Surrogate-model predictions

| crystal | symmetry | system | theory | result |
|---|---|---|---|---|
| monoclinic zirconium oxide | #14 | phosphorus–hafnium complex (P(O)–Hf(Zr)) | estimated HSE06 | association energy for Hf(Zr)[0] + P(O)[-] ⇌ (Hf(Zr)-P(O))[-] (isolated defects minus complex) 0 eV |
| α-aluminium oxide | #167 | yttrium–boron complex (Y(Al)–B(Al)) | estimated HSE06 | association energy for B(Al)[+] + Y(Al)[+] ⇌ (B(Al)-Y(Al))[2+] (isolated defects minus complex) 0.56 eV |